Estimated by a model fitted to DFT

film of hexagonal NbSe2(0001) on orthorhombic BaCl2(001) by ML-predicted r2SCAN+rVV10 (remark: this method failed a lab check: work of separation) -> interface separation energy 0.32 J/m²
Cmcm ZrSi2(001) on P63/mmc PdTe(0001) by ML-predicted r2SCAN+rVV10 -> interface separation energy 2.63 J/m²
film of tetragonal CuAl2(101) on C49 ZrSi2(021) by ML-predicted r2SCAN+rVV10 -> interface separation energy 2.29 J/m²
film of hexagonal Hf(10-11) on NaCl-type TbN(100) by ML-predicted r2SCAN+rVV10 (remark: this method failed a lab check: work of separation) -> interface separation energy 2.99 J/m²
Cmcm YGe(010) on I4/mmm Sm2O2Te(103) by ML-predicted r2SCAN+rVV10 (remark: this method failed a lab check: work of separation) -> interface separation energy 1.33 J/m²
film of hexagonal BaAgSb(0001) on monoclinic MgV2O6(001) by ML-predicted r2SCAN+rVV10 -> interface separation energy 0.48 J/m²
film of rhombohedral Bi(0001) on tetragonal TiAl(001) by ML-predicted r2SCAN+rVV10 -> interface separation energy 2.16 J/m²
film of cubic AuZn(110) on hexagonal YCu5(11-21) by ML-predicted r2SCAN+rVV10 -> interface separation energy 2.88 J/m²
film of body-centered cubic Ag3PO4(110) on tetragonal Pb2ZrTiO6(100) [perovskite (110)] by ML-predicted r2SCAN+rVV10 -> interface separation energy 1.38 J/m²
film of orthorhombic Mo2C(101) on bct In(001) by ML-predicted r2SCAN+rVV10 -> interface separation energy 2.55 J/m²
film of hexagonal Nb4AlC3(0001) on monoclinic Nb6C5(11-1) by ML-predicted r2SCAN+rVV10 -> interface separation energy 3.94 J/m²
film of CsCl-type VTc(111) on monoclinic AlNbO4(001) by ML-predicted r2SCAN+rVV10 (remark: this method failed a lab check: work of separation) -> interface separation energy 1.57 J/m²
Fm-3m Pb(111) on Fd-3m Fe3O4(100) by ML-predicted r2SCAN+rVV10 -> interface separation energy 0.91 J/m²
film of bcc Cs(110) on hexagonal Cr2AlC(10-10) by ML-predicted r2SCAN+rVV10 -> interface separation energy 0.77 J/m²
film of CsCl-type HoRh(110) on orthorhombic Y3Ge5(010) by ML-predicted r2SCAN+rVV10 -> interface separation energy 2.24 J/m²
Fm-3m Ni(100) on Pbcn MgNb2O6(010) by ML-predicted r2SCAN+rVV10 (remark: this method failed a lab check: work of separation) -> interface separation energy 1.75 J/m²